ML estimates for known or invented materials (not first-principles results)

P6$_3$/mmc WB$_2$(0001) on a R3m GeTe(11$\bar{2}$0) substrate by ML-r2SCAN+rVV10 with HSE06 band edges (remark: this method failed a lab check) → n-type SBH 0.4 eV
Ta4Nb7Cu5Au6 (P21) by ML-r2SCAN meta-GGA → plasma frequency 2.8 eV
amorphous Al$_{0.43}$Ge$_{0.34}$Sc$_{0.18}$Ti$_{0.05}$O$_{1.695}$ by an ML model of a learned potential → mass per unit volume 3.4 g/cm^3
Cd$_2$LaSr$_4$Zn$_8$(001) (P1) by ML-r2SCAN meta-GGA → work function 2.7 eV
AgNS2 (I-42d), Si on N's site, in the growth that favours it most by ML-r2SCAN with HSE06 band edges (remark: further charges may be stable) → defect formation energy at mid-gap 4.0 eV
Cu$_2$NbNdO$_8$Sr$_2$(116) (I4/mcm), from the bulk band edges by ML-r2SCAN meta-GGA (remark: 4f levels left out) → ionization energy 5.4 eV
Fm-3m MgS(100) on P4/nmm NdSF(001) by ML-r2SCAN+rVV10 (remark: this method failed a lab check) → W$_{sep}$ 0.8 J m⁻²
ordered Sn$_{0.5}$Ge$_{0.5}$Te$_{0.5}$Se$_{0.5}$ (Cm), $\mathrm{V_{Ge}}$ center, at the chemical potential limit most favorable to the defect by ML-r2SCAN with HSE06 band edges (remark: further charges may be stable) → defect formation energy at mid-gap -0.4 eV
valentinite (O$_3$Sb$_2$), $\mathrm{Fe_{Sb}}$ center by ML-r2SCAN with HSE06 band edges (remark: further charges may be stable) → ε(-/0) − E$_v$ 1.3 eV
InSb$_{0.0625}$P$_{0.9375}$/InP heterojunction, strained to GaAs (001) by ML-HSE06 + SOC (remark: this method failed a lab check) → CBO (InP relative to InP$_{0.9375}$Sb$_{0.0625}$) 0.1 eV
LiMg$_2$S$_4$Ta (I$\bar{4}$2m), neutral $\mathrm{V_{S}}$ center, S-rich conditions by ML-r2SCAN meta-GGA → defect formation enthalpy ΔH$_f$ 4.2 eV
film of In$_3$Al on a-Al$_2$O$_3$ by ML-r2SCAN meta-GGA (remark: a learned potential made the glass) → unrelaxed interfacial separation energy per unit area 0.7 J m⁻²
ClKO$_2$ (Cmcm) by ML-r2SCAN meta-GGA (remark: without LO-TO splitting) → top zone-centre optical mode 853 cm⁻¹
Ag$_7$Hg$_2$Mg$_3$(20$\bar{1}$) (C2/m) by ML-r2SCAN meta-GGA → work function 4.2 eV
amorphous Zr$_{0.32}$Sn$_{0.26}$Zn$_{0.23}$Ga$_{0.19}$O$_{1.675}$ by ML-r2SCAN meta-GGA (remark: a learned potential made the glass) → total dielectric constant (electronic + ionic) 17
C2/c Nb2O5(001) on P21/m HfSe3(001) by ML-r2SCAN+rVV10 (remark: this method failed a lab check) → W$_{sep}$ 0.3 J m⁻²
film of BePd on a-ZrO$_2$ by ML-r2SCAN meta-GGA (remark: a learned potential made the glass) → unrelaxed interfacial separation energy per unit area 2.3 J m⁻²
BeTe$_4$Zn$_3$ (P$\bar{4}$3m), $\mathrm{Li_{Zn}}$ center by ML-r2SCAN+rVV10 with HSE06 band edges (remark: further charges may be stable) → ε(-/0) − E$_v$ 0.1 eV
In$_{0.1875}$Ga$_{0.8125}$As$_{0.625}$Sb$_{0.375}$/GaSb$_{0.625}$P$_{0.375}$ heterojunction, strained to GaAs (001) by ML-HSE06 + SOC (remark: this method failed a lab check) → CBO (GaP$_{0.375}$Sb$_{0.625}$ relative to In$_{0.1875}$Ga$_{0.8125}$As$_{0.625}$Sb$_{0.375}$) 0.3 eV
La$_5$Sb$_6$Sn$_4$ (Cm) by ML-r2SCAN+rVV10 (remark: without LO-TO splitting) → top zone-centre optical mode 167 cm⁻¹
monolayer MoS2 on ZrSiTe by ML-r2SCAN+rVV10 → unrelaxed separation energy per unit area 0.3 J m⁻²
Fddd Ag$_2$SO$_4$(011) covered by Fm$\bar{3}$m LiBr(100) by ML-r2SCAN+rVV10 with HSE06 band edges → VBO (LiBr relative to Ag$_2$SO$_4$) -0.1 eV
TiN(001) coating on LiGaO$_2$(100) by ML-r2SCAN+rVV10 with HSE06 band edges → n-type SBH 1.1 eV
V$_2$Ga$_5$/O-terminated diamond(111) metal-semiconductor junction by ML-r2SCAN with HSE06 band edges (remark: this method failed a lab check) → n-type SBH 3.6 eV